A fitted model's guesses for materials that may not exist (not first-principles results).

orthorhombic MnCrP$_2$ (space group Pmn2$_1$)
functional: ML-DFT-HSE06
estimated VBM–CBM gap: 0.00 eV

orthorhombic GaIn$_4$Mg$_{10}$K$_5$Te$_{20}$ (space group Pmn2$_1$)
functional: ML-DFT-HSE06
estimated VBM–CBM gap: 2.05 eV

Cd4TiO6 (space group R-3c)
functional: ML-DFT-HSE06
estimated VBM–CBM gap: 2.49 eV

Ga2Sb2C4N2H16S7 (space group C2/c)
functional: ML-DFT-HSE06
estimated VBM–CBM gap: 3.68 eV

triclinic As$_2$OS$_2$ (space group P$\bar{1}$)
functional: ML-DFT-HSE06
estimated VBM–CBM gap: 2.19 eV

CaZnAg4Hg2F16 (space group P1)
functional: ML-DFT-HSE06
estimated VBM–CBM gap: 2.57 eV

monoclinic In$_{18}$PtNi$_8$S$_{36}$ (space group C2/m)
functional: ML-DFT-HSE06
estimated VBM–CBM gap: 1.08 eV

Cs2BaNi5O8 (space group Pc)
functional: ML-DD-r²SCANH with spin-orbit coupling
estimated VBM–CBM gap: 2.49 eV

Rb2PbO3 (space group Pnma)
functional: ML-DFT-HSE06
estimated VBM–CBM gap: 2.73 eV

trigonal Sc$_4$CaB$_4$ON$_2$ (space group P$\bar{3}$m1)
functional: ML-DFT-HSE06
estimated VBM–CBM gap: 0.00 eV

GaCrTaO6 (space group P42nm)
functional: ML-DFT-HSE06
estimated VBM–CBM gap: 1.86 eV

Tl2Na2SnS4 (space group Ibam)
functional: ML-GW (G0W0 from HSE06)
estimated VBM–CBM gap: 3.07 eV

monoclinic W$_3$In$_3$Zr$_3$Sr$_{13}$O$_{20}$ (space group Cm)
functional: ML-DFT-HSE06
estimated VBM–CBM gap: 0.13 eV

Li4Ca2B4H6Ru5 (space group R3)
functional: ML-DFT-HSE06
estimated VBM–CBM gap: 0.03 eV

monoclinic C$_{12}$H$_{13}$BN$_8$ (space group P2$_1$)
functional: ML-DFT-HSE06
estimated VBM–CBM gap: 5.03 eV

cubic Ta$_2$Ti$_2$LaLi$_3$O$_{12}$ (space group Pn$\bar{3}$)
functional: ML-DFT-HSE06
estimated VBM–CBM gap: 4.03 eV

rhombohedral Nb$_2$Cd$_3$O$_8$ (space group R$\bar{3}$)
functional: ML-DFT-HSE06
estimated VBM–CBM gap: 4.57 eV

orthorhombic HfAg$_2$GeO$_5$ (space group Pna2$_1$)
functional: ML-DFT-HSE06
estimated VBM–CBM gap: 2.63 eV

monoclinic Sn$_2$HgAg$_2$Cl$_8$ (space group C2/m)
functional: ML-DFT-HSE06
estimated VBM–CBM gap: 2.93 eV

monoclinic Pd$_2$CuRb$_2$O$_6$ (space group C2/m)
functional: ML-DFT-HSE06
estimated VBM–CBM gap: 2.68 eV

cubic Ru$_4$CaP$_{12}$ (space group Im$\bar{3}$)
functional: ML-DFT-HSE06
estimated VBM–CBM gap: 0.00 eV

monoclinic Bi$_2$S$_5$ (space group P2$_1$)
functional: ML-HSE06 with spin-orbit coupling
estimated VBM–CBM gap: 1.41 eV

monoclinic Co$_2$FeSbO$_6$ (space group P2$_1$)
functional: ML-DFT-HSE06
estimated VBM–CBM gap: 2.83 eV

monoclinic Sn$_2$CdO$_2$BrCl (space group Cm)
functional: ML-DFT-HSE06
estimated VBM–CBM gap: 2.81 eV

orthorhombic In$_3$RbSe$_3$ (space group Pnnm)
functional: ML-DFT-HSE06
estimated VBM–CBM gap: 1.42 eV

monoclinic SnMn$_6$HfSrK$_4$S$_{13}$ (space group P2/c)
functional: an ML model of an optimally tuned hybrid with spin-orbit coupling
estimated VBM–CBM gap: 2.59 eV

trigonal Pb$_7$Ga$_{14}$Mg$_7$La$_2$O (space group P$\bar{3}$m1)
functional: ML-DFT-HSE06
estimated VBM–CBM gap: 0.00 eV

rhombohedral FeAlSb$_2$O$_6$ (space group R3m)
functional: ML-DFT-HSE06
estimated VBM–CBM gap: 3.11 eV

orthorhombic Sm$_3$BC$_3$ (space group Cmcm)
functional: ML-DFT-HSE06
remark: 4f levels left out
estimated VBM–CBM gap: 0.04 eV

CuSi5O9 (space group P321)
functional: ML-DFT-HSE06
estimated VBM–CBM gap: 2.80 eV

orthorhombic PbCu$_3$TaHf$_3$ (space group Cmmm)
functional: ML-DFT-HSE06
estimated VBM–CBM gap: 0.00 eV

CaSr2O2Br2 (space group Pnma)
functional: ML-DFT-HSE06
estimated VBM–CBM gap: 4.86 eV